In place of calculations or measurements, all entries below give a machine-learned model's estimate of what the named method would yield. Some random noise has been added.

In ML-predicted r2SCAN, the work of separation (relaxed, with the impurity staying on whichever surface gives the lower energy) associated with the Cu(111)/β-gallia-type Ga2O3(010) boundary decorated with B at 10.2 atoms per nm² (remark: not checked against measurements) is about 1.5 J/m2.
For reference, the ML-predicted r2SCAN relaxed separation work (lower of the values for leaving the impurity on the film or on the substrate) for the Fe(110)/WO3(001) (monoclinic tungsten trioxide structure) interface after the addition of Ti impurities at 7.4e14 cm⁻² (remark: not checked against measurements) is 2.1 J/m2.
Using ML-predicted r2SCAN+rVV10, we find that the relaxed work of separation (cost per unit area of detaching the film, with the impurity on the more favourable face) for HfO2(111) (baddeleyite structure) covered first with S impurities at 9.2e14 cm⁻² and then with Pd(111) (remark: this method failed a lab check: a work of adhesion's change between two substrates) is 0.26 J/m².
Here the relaxed work of separation for Ru(0001) deposited over 8.3 atoms of F per square nanometre on OsO2(110) (rutile structure) (remark: not checked against measurements) is given by ML-predicted r2SCAN as 0.9 J/m2.
